ML-r2SCAN with HSE06 band edges predicts that the In self-interstitial in ZnIn4O7 (C2/c) (growth conditions most conducive to defect formation) (remark: further charges may be stable) has an E_form (E_F at midgap) of -1.37 eV.
ML-r2SCAN+rVV10 predicts that pentahydroborite (CaB2O(OH)6·2H2O) has a B_0 of 47.1 GPa.
ML-r2SCAN meta-GGA gives one copper and one yttrium atom with their lattice sites swapped in CaY4Cu5 (P4/mmm) (charge: 0) a site-exchange energy for two neighboring atoms of 2.12 eV.
ML-r2SCAN meta-GGA gives a CaRu gate electrode on amorphous HfSiO4 (remark: a learned potential made the glass; this method failed a lab check) an effective metal work function of 3.70 eV.
ML-r2SCAN meta-GGA predicts that the InAs (001)/Sn interface has an interfacial energy γ of 0.34 J/m².
ML-r2SCAN+D3 gives amorphous S11As13Te76 (remark: a learned potential made the glass) an estimated E_gap (excl. tail states) of 0.92 eV.
ML-r2SCAN meta-GGA gives TiSn2O6 (Pnnm) (temperature: 300) an isotopically pure average lattice thermal conductivity at room temperature (r2SCAN, BTE) of 17.3 W/m·K.
ML-r2SCAN meta-GGA gives La6Al2Fe13B2W (P3m1) an estimated VBM–CBM gap of 0.00 eV.
ML-r2SCAN+rVV10 predicts that amorphous Si67Bi16La14Fe3 oxynitride with 45% N (remark: a learned potential made the glass) has a density of 4.49 g/cm³.
ML-r2SCAN meta-GGA gives a (110) slab of Zn2GaSbN4 (P-42m) a surface energy of 1.57 J/m².
ML-r2SCAN meta-GGA gives a (131) slab of C7H13N5 (P-1) (from the bulk band edges) an ionization potential (IP) of 5.69 eV.
ML-r2SCAN with HSE06 band edges predicts that N on S's site in Er2HfS5 (Pnma) (in the growth that favours it most) (remark: further charges may be stable) has an E_form (E_F at midgap) of 1.70 eV.
ML-r2SCAN+rVV10 with HSE06 band edges gives F-43m CdSe (100)/Pnma Sb2Se3 (100) a valence band offset E_v(CdSe) − E_v(Sb2Se3) of 0.17 eV.
an ML model of a learned potential gives glassy Sr0.74Si0.26O0.9N0.24 a density of 4.11 g/cm³.
ML-r2SCAN meta-GGA predicts that MgHf2Pt2 (P4/mbm) has a B_0 of 151 GPa.
ML-r2SCAN+rVV10, with HSE06's ε∞ gives Mg4MnTe4O (I-4) a static dielectric constant of 8.4.
ML-r2SCAN+U predicts that Cs2NaCrF6 (Fm-3m) has an estimated VBM–CBM gap of 4.18 eV.
ML-r2SCAN+rVV10 gives Ce12Mg9Cd3AgGe12Te13 (P1) an elastic shear modulus of 29.9 GPa.
ML-HSE06 + spin-orbit coupling gives the junction between GaAsSb (Sb content 93.75%) and Cd0.4375Mg0.5625S0.625Se0.375 on a (110) InP substrate (remark: this method failed a lab check) a valence band offset E_v(GaAs0.0625Sb0.9375) − E_v(Cd0.4375Mg0.5625S0.625Se0.375) of 2.47 eV.
ML-r2SCAN+rVV10 gives Ac2SiI2 (P-3m1) an electron effective mass m* of 0.38 m0.
ML-r2SCAN meta-GGA predicts that NaMgIrH4 (P21/m) has an electron effective mass m* of 0.56 m0.
ML-r2SCAN+rVV10 with HSE06 band edges gives P63mc CdSe(10-10) on Pm-3m SrTiO3(110) a valence band offset E_v(CdSe) − E_v(SrTiO3) of 1.56 eV.
ML-DD-r2SCANH with spin-orbit coupling gives BaThH6 (R-3m) an estimated VBM–CBM gap of 2.94 eV.
ML-r2SCAN+rVV10 predicts that a (116) slab of Ra5Hf4S13 (I4/mmm) has a surface energy of 0.76 J/m².